Learned estimates of DFT results for known or invented materials (not simulated directly)

crystal; symmetry; system; theory; result
HgFe₂ZnBe₂S₆; No. 2; -; ML-r2SCAN; shear modulus 26.7 GPa
Nb₂Sr₃Se₇; No. 139; (001) surface plane; ML-r2SCAN; work function 3.99 eV